Values estimated by a neural network for possibly hypothetical materials

Calculations on amorphous Si30Ga9S43Se18 with ML-r2SCAN+D3 (remark: a learned potential made the glass) yield a ΔE_f of -0.5 eV/atom.
With ML-r2SCAN+D3, we obtain for melt-quenched amorphous Se71Sb18Ge6As5 (remark: a learned potential made the glass) a ΔE_f of -0.1 eV/atom.
With ML-DFT-r2SCAN, we obtain for amorphous Sb51Al49 oxynitride with 32% N (remark: a learned potential made the glass) a ΔE_f of -1.8 eV/atom.
Calculations on melt-quenched amorphous Se43As25Te23Si9 with ML-r2SCAN+D3 (remark: a learned potential made the glass) yield a ΔE_f of -0.1 eV/atom.